A fitted model's guesses for possibly hypothetical materials:

Crystal  Method  Remark  Young modulus [GPa]
a-Zr0.63Sr0.28Si0.09O1.72  ML-r2SCAN+rVV10  a learned potential made the glass  98
a-Ge0.53Te0.04Se0.43  ML-r2SCAN+rVV10  a learned potential made the glass  33
a-Al0.94Mg0.06O1.47  ML-r2SCAN+rVV10  a learned potential made the glass  159
amorphous Hf60Sc24Ta16 oxide  ML-r2SCAN+rVV10  a learned potential made the glass  139
amorphous Ti55Mg45 oxynitride with 12% N  ML-r2SCAN+rVV10  a learned potential made the glass  132
amorphous Zr22Te64Se14  ML-r2SCAN+rVV10  a learned potential made the glass  25
amorphous aluminum barium silicon oxynitride (Ba/(Al+Ba+Si) = 0.34, Si/(Al+Ba+Si) = 0.05, N/(N+O) = 0.11)  ML-r2SCAN+rVV10  a learned potential made the glass  78
amorphous In71Mg25Ge4 oxide  ML-r2SCAN+rVV10  a learned potential made the glass  111
a-Ge0.04Se0.96  ML-r2SCAN+rVV10  a learned potential made the glass  12
a-Zr0.54W0.36Si0.1O2.36  ML-r2SCAN+rVV10  a learned potential made the glass  73
a-Sb–H (80 at.% Sb and 20 at.% H, ρ = 2.302 g/cm³)  ML-r2SCAN+rVV10  a learned potential made the glass  46
amorphous Pb73B27 oxynitride with 5% N  ML-r2SCAN+rVV10  a learned potential made the glass  32